Learned estimates of DFT results for materials that may not exist (not simulated directly):

crystal  symmetry  system  method  result
BaTa₂O₆  Pbam  Va_{O}[0] center, under oxygen-rich conditions  ML-r2SCAN  unrelaxed formation energy 6.6 eV
BiCrIrN6  P-31c  -  ML-r2SCAN  vibrational free energy (50 K) 80.6 meV/atom
Dy₃Ga₄Al₂  C2/m  -  ML-r2SCAN  interband ε2 (1 eV) 17.2
Ba2Al2GeO7  P21  -  ML-r2SCAN  largest harvesting figure 0.91 GPa